Properties predicted by machine learning.

According to ML-r2SCAN, orthorhombic K2ZnS2 (space group Ibam) (calculated at 300 K) has a median mean free path of heat-carrying phonons of 15.2 nm.
At the ML-r2SCAN level, tetragonal PtFeZn5 (space group P4/mmm) shows a TMF of 700 K.